Neural-network predictions (not calculations):

With ML-DFT (r2SCAN), we obtain for the WIr/InAlAs2(110) interface an interfacial energy γ of 1.23 J/m2.
Calculations on FeGe on ZnS(001) with ML-DFT (r2SCAN) yield an interfacial energy γ of 1.54 J/m2.
Calculations on the ScNiSi/GaN(0001) interface with ML-DFT (r2SCAN) yield an interfacial energy γ of 0.53 J/m2.
With ML-DFT (r2SCAN), we obtain for the Mo3Si/AlGaN2(0001) interface an interfacial energy γ of 1.84 J/m2.
Calculations on the LaSn3/GaN(000-1) interface with ML-DFT (r2SCAN) yield an interfacial energy γ of 0.92 J/m2.
With ML-DFT (r2SCAN), we obtain for the Rh2Ge/AlGaN2(10-10) interface an interfacial energy γ of 1.93 J/m2.
With ML-DFT (r2SCAN), we obtain for MgRh on 4H-SiC(000-1) an interfacial energy γ of 1.16 J/m2.
With ML-DFT (r2SCAN), we obtain for the Ti4P3/β-Ga2O3(-201) interface an interfacial energy γ of -1.96 J/m2.
With ML-DFT (r2SCAN), we obtain for the ZrOs2/AlGaN2(000-1) interface an interfacial energy γ of 0.46 J/m2.
Calculations on Ta3B4 on F-terminated diamond(111) with ML-DFT (r2SCAN) yield an interfacial energy γ of -3.11 J/m2.
Calculations on the TiP/BP(001) interface with ML-DFT (r2SCAN) yield an interfacial energy γ of 1.73 J/m2.
Calculations on the LaS/CdS(0001) interface with ML-DFT (r2SCAN) yield an interfacial energy γ of -0.78 J/m2.
With ML-DFT (r2SCAN), we obtain for the TaC/3C-SiC(100) interface an interfacial energy γ of 2.37 J/m2.
Calculations on Rh2Si on ZnO(0001) with ML-DFT (r2SCAN) yield an interfacial energy γ of 1.02 J/m2.
With ML-DFT (r2SCAN), we obtain for the Mo2C/BP(001) interface an interfacial energy γ of 1.74 J/m2.
Calculations on the Au3Cu/3C-SiC(100) interface with ML-DFT (r2SCAN) yield an interfacial energy γ of 1.07 J/m2.
Calculations on the TaSi2/InP(100) interface with ML-DFT (r2SCAN) yield an interfacial energy γ of 1.41 J/m2.
Calculations on the RuO2/CdZnTe2(110) interface with ML-DFT (r2SCAN) yield an interfacial energy γ of -0.19 J/m2.
With ML-DFT (r2SCAN), we obtain for the Ta3Sn/Ge(111) interface an interfacial energy γ of 0.68 J/m2.
With ML-DFT (r2SCAN), we obtain for the Ti3Cu4/InGaP2(001) interface an interfacial energy γ of -0.85 J/m2.
Calculations on the Nb2Se3/AlGaAs2(001) interface with ML-DFT (r2SCAN) yield an interfacial energy γ of 0.81 J/m2.
Calculations on CrP2 on Si(110) with ML-DFT (r2SCAN) yield an interfacial energy γ of 1.21 J/m2.
Calculations on the Sc3Si5/Ga2AsP(110) interface with ML-DFT (r2SCAN) yield an interfacial energy γ of 0.17 J/m2.
With ML-DFT (r2SCAN), we obtain for the Y2In/c-BN(001) interface an interfacial energy γ of 2.11 J/m2.